Estimated by a model fitted to DFT

ML-r2SCAN+rVV10 predicts that Cmcm CaSO4(010) on Fm-3m Na2Se(110) has a work of separation of 0.39 J/m².
ML-r2SCAN+rVV10 gives Nb (110) [Im-3m] on Nb<sub>3</sub>Al<sub>2</sub>C (100) [P4<sub>1</sub>32] a work of separation of 4.18 J/m².
ML-r2SCAN+rVV10 predicts that P63/mmc Ti(10-10) on Pm-3m PaIr3(100) has a work of separation of 6.43 J/m².
ML-r2SCAN+rVV10 predicts that YGa<sub>2</sub> (10-11) [P6/mmm] on ScB<sub>2</sub> (0001) [P6/mmm] has a work of separation of 3.52 J/m².
ML-r2SCAN+rVV10 gives NaYS<sub>2</sub> (0001) [R-3m] on Ag<sub>2</sub>BaSnS<sub>4</sub> (010) [I222] a work of separation of 0.3 J/m².
ML-r2SCAN+rVV10 gives R32 Ni3Se2(01-12) on Fm-3m TbAs(100) a work of separation of 0.78 J/m².
ML-r2SCAN+rVV10 predicts that P63/mmc ZrNi3(10-10) on I4/mmm Ba2ZnN2(001) (remark: this method failed a lab check: work of separation) has a work of separation of 2.43 J/m².
ML-r2SCAN+rVV10 gives CdTe (110) [F-43m] on La<sub>2</sub>Zr<sub>2</sub>O<sub>7</sub> (110) [Fd-3m] a work of separation of 0.38 J/m².
ML-r2SCAN+rVV10 predicts that R32 Ni3S2(10-11) on Pm-3m CsPbBr3(110) (remark: this method failed a lab check: work of separation) has a work of separation of 0.38 J/m².
ML-r2SCAN+rVV10 predicts that P4/mmm FePt(001) on F-43m BAs(110) (remark: this method failed a lab check: work of separation) has a work of separation of 3.32 J/m².
ML-r2SCAN+rVV10 gives Ba<sub>2</sub>ZnSb<sub>2</sub> (011) [Ibam] on TiO<sub>2</sub> (110) [P4<sub>2</sub>/mnm] a work of separation of 0.94 J/m².
ML-r2SCAN+rVV10 gives Li<sub>2</sub>O (111) covered by Hf (0001) (remark: this method failed a lab check: a work of adhesion's change between two substrates) a work of separation of 0.86 J/m².
ML-r2SCAN+rVV10 gives ZrN (100) [Fm-3m] on CdTe (110) [F-43m] (remark: this method failed a lab check: work of separation) a work of separation of 0.85 J/m².
ML-r2SCAN+rVV10 gives HfRu (111) [Pm-3m] on Y<sub>2</sub>BiO<sub>2</sub> (101) [I4/mmm] a work of separation of 2.27 J/m².
ML-r2SCAN+rVV10 predicts that Bi<sub>12</sub>SiO<sub>20</sub> (110) [I23] on LaVO<sub>4</sub> (010) [P2<sub>1</sub>/c] has a work of separation of 0.71 J/m².
ML-r2SCAN+rVV10 predicts that Bi<sub>4</sub>Se<sub>3</sub> (0001) [R-3m] on YPt<sub>2</sub> (111) [Fd-3m] has a work of separation of 2.48 J/m².
ML-r2SCAN+rVV10 gives Pm-3m NiAl(110) on P63/mmc Mg(10-11) a work of separation of 1.99 J/m².
ML-r2SCAN+rVV10 gives WC (10-11) [P-6m2] on NiSb<sub>2</sub> (010) [Pnnm] a work of separation of 2.45 J/m².
ML-r2SCAN+rVV10 predicts that ThSe (100) [Fm-3m] on AgAlO<sub>2</sub> (10-10) [P6<sub>3</sub>/mmc] (remark: this method failed a lab check: work of separation) has a work of separation of 1.67 J/m².
ML-r2SCAN+rVV10 predicts that Co<sub>2</sub>FeSi (110) [Fm-3m] on AlInAs<sub>2</sub> (001) [P-4m2] [zincblende (100)] (remark: this method failed a lab check: work of separation) has a work of separation of 1.71 J/m².
ML-r2SCAN+rVV10 predicts that VTc (110) [Pm-3m] on Ta<sub>5</sub>B<sub>6</sub> (010) [Cmmm] has a work of separation of 6.29 J/m².
ML-r2SCAN+rVV10 predicts that CoSi<sub>2</sub> (111) [Fm-3m] on PbI<sub>2</sub> (0001) [P6<sub>3</sub>mc] (remark: this method failed a lab check: work of separation) has a work of separation of 0.35 J/m².
ML-r2SCAN+rVV10 predicts that SnO2-terminated BaSnO<sub>3</sub> (001) covered by Ag (001) (remark: this method failed a lab check: a work of adhesion's change between two substrates) has a work of separation of 1.28 J/m².
ML-r2SCAN+rVV10 gives Ta<sub>2</sub>Si (112) [I4/mcm] on FeNi (101) [P4/mmm] a work of separation of 4.37 J/m².
ML-r2SCAN+rVV10 predicts that Pmmm KAuO2(010) on P63/mmc YCuO2(11-20) has a work of separation of 0.8 J/m².
ML-r2SCAN+rVV10 predicts that Na<sub>2</sub>Se (111) [Fm-3m] on MgO<sub>2</sub>H<sub>2</sub> (0001) [P-3m1] has a work of separation of 0.42 J/m².
ML-r2SCAN+rVV10 gives Al (111) [Fm-3m] on Cr<sub>3</sub>Si (111) [Pm-3n] a work of separation of 3.89 J/m².
ML-r2SCAN+rVV10 gives Y<sub>2</sub>C<sub>3</sub> (100) [I-43d] on CaAg (001) [Cmcm] a work of separation of 1.6 J/m².
ML-r2SCAN+rVV10 predicts that Fm-3m Pb(100) on I-42d CuGaS2(101) (remark: this method failed a lab check: work of separation) has a work of separation of 0.61 J/m².
ML-r2SCAN+rVV10 gives P63/mmc Co(10-11) on P63/mmc MgMoN2(10-12) (remark: this method failed a lab check: work of separation) a work of separation of 2.75 J/m².
ML-r2SCAN+rVV10 predicts that Ti<sub>3</sub>SiC<sub>2</sub> (0001) [P6<sub>3</sub>/mmc] on KBrO<sub>3</sub> (11-20) [R3m] (remark: this method failed a lab check: work of separation) has a work of separation of 7.97 J/m².
ML-r2SCAN+rVV10 predicts that Cu(001) on TiO2(100) (rutile structure) (remark: this method failed a lab check: a work of adhesion's change between two substrates) has a work of separation of 0.92 J/m².